# A fitted model's guesses for known or invented materials (not calculations)

an ML model of the study of adsorption in HSE06 (starting from r2SCAN's structures) run on rhombohedral BaHf(LuS3)2 (01-12) surface (R-3, rhombohedral) finished: adsorption energy of OH by HSE06 = 0.69 eV
ML-DFT-r2SCAN run on monoclinic Na4Ca2MgSi2N6 (20-1) surface (C2/m, monoclinic), from the bulk band edges finished: ionization energy = 2.57 eV
ML-r2SCAN+rVV10 run on monoclinic La3Cd2Se4S4 (001) surface (C2, monoclinic), from the bulk band edges finished: ionization energy = 5.57 eV
ML-DFT-r2SCAN run on cubic ScCo3 (111) surface (Pm-3m, cubic) finished: work function = 3.85 eV
ML-DFT-r2SCAN run on TbReMg (Cmcm), (110) surface finished: work function = 3.19 eV
an ML model of a learned potential run on GaSe glass (atomic ratio Ga:Se = 14:86) finished: density = 4.25 g/cm³
ML-r2SCAN+rVV10 run on rhombohedral BaSr4O5 (R-3, rhombohedral) finished: predicted band gap = 3.40 eV
ML-r2SCAN+rVV10 run on monoclinic Sn2VO3(BiO3) (P21, monoclinic) finished: formation energy = -1.86 eV/atom
ML-DFT-r2SCAN run on LuCrCoSi2 (P4/nmm), (103) surface finished: surface energy = 1.84 J/m2
ML-DFT-r2SCAN run on monoclinic Sr2CuSi6Au2 (Pm, monoclinic) finished: plasma frequency = 3.83 eV
ML-r2SCAN and r2SCAN+rVV10 run on CaCuSbSe3 (P21/m) finished: static dielectric constant = 53.6
ML-DFT-r2SCAN run on Mn3PdGe4 (R3) finished: formation energy = -0.09 eV/atom
ML-r2SCAN+rVV10 run on Al4SnSb2Te (I-42m) finished: shear modulus = 29.2 GPa
ML-r2SCAN+rVV10 run on R-3m SrCeN2(10-14) on R-3m SnSb2Te4(0001), fit 2 (remark: this method failed a lab check) finished: work of separation = 0.50 J/m²
ML-HSE06 + SOC run on In0.3125Ga0.6875Sb/MgS0.5Se0.5 on In0.25Ga0.75Sb(001) (remark: this method failed a lab check) finished: electron barrier from the first layer into the second = 0.54 eV
ML-r2SCAN+rVV10 with HSE06 band edges run on Fm-3m LaN(100) on I-4 ZnIn2Se4(100) finished: valence offset (film less substrate) = 1.36 eV
an ML model of a dielectric-dependent hybrid + SOC run on β-Al0.5Ga1.5O3/β-In0.5Ga1.5O3 on β-Al0.5In0.5GaO3(001) (remark: this method failed a lab check) finished: hole barrier from the first layer into the second = 0.02 eV
ML-r2SCAN+rVV10 run on Fm-3m AgBr(111) on P21/c ZrO2(110) (remark: this method failed a lab check) finished: work of separation = 0.88 J/m²
ML-DD-RSH-CAM run on CsHPO3F (P-1), interstitial F (remark: further charges may be stable) finished: transition level above valence band (0/-1) = 4.51 eV
ML-r2SCAN+rVV10 run on trigonal Co4Sb3As (P3m1, trigonal) finished: formation energy = -0.03 eV/atom
ML-r2SCAN, quasi-harmonic to first order run on monoclinic CaLa2Al2Si5 (C2/m, monoclinic) finished: mean linear thermal expansion at 300 K by r2SCAN = 11.3 10⁻⁶/K
ML-DFT-r2SCAN run on triclinic Na8Ca7ZrO4(O2)14 (P1, triclinic) finished: bulk modulus = 60 GPa
ML-DFT-r2SCAN run on Mg5ZnGa2 (I4/mcm), (001) surface finished: surface energy = 0.73 J/m2
ML-r2SCAN+rVV10 run on orthorhombic La2RhCN2 (001) surface (Immm, orthorhombic) finished: surface energy = 1.20 J/m2
ML-HSE06 on a learned potential's paths run on orthorhombic Cu2P2O7 (Fdd2, orthorhombic), Cu vacancy migration, ion charge: 2, path: the easiest finished: migration barrier = 1.23 eV
ML-DFT-HSE06 run on TaAsO (Immm) finished: predicted band gap = 0.00 eV
ML-r2SCAN+rVV10 with HSE06 band edges run on L12 TmIn3(100)/tetragonal LiOH(001) contact (remark: this method failed a lab check; 4f levels left out) finished: electron barrier = 0.81 eV
ML-r2SCAN+rVV10 with HSE06 band edges run on R-3m SrCeN2(10-14) on R-3m Cs2O(0001) finished: valence offset (film less substrate) = -0.51 eV
ML-DFT-r2SCAN run on trigonal Pd15PtSe24 (P3m1, trigonal) finished: shear modulus = 22.1 GPa
ML-DFT-r2SCAN run on orthorhombic LaBi2 (Cmcm, orthorhombic), Bi–La exchange defect, charge: 0 finished: energy to exchange two nearby atoms = 2.65 eV
an ML model of a dielectric-dependent hybrid + SOC run on junction between β-(InxGa1−x)2O3 (x = 0.25) and β-(InxGa1−x)2O3 (x = 0.125) on β-Ga2O3(010) (remark: this method failed a lab check) finished: hole barrier from the first layer into the second = 0.08 eV
ML-r2SCAN+rVV10 run on bilayer PSe4Ge (remark: this method failed a lab check) finished: work of separation = 0.255 J/m²